Estimates, from a fitted model

ML-estimated compression modulus [GPa]
Al0.19Fe0.81O2H, 145
Mo2CrPO8, 149
Ru3O8, 148
Cd0.7Be0.3Te, 47.7
Ni2GeN, 171
CrZr, 115
BiZnClSe2, 35.6
W3Nd5, 60
AuPbNO2 [I4/mmm, No. 139], 46.6
V3La2AsO13, 97
ZrSr3N3, 77
Pt2InLu, 140
SbS, 26.8
chromium selenide bromide, 19.3
Ca0.9Ba0.1HfF6, 43.5
HfMo6S8, 104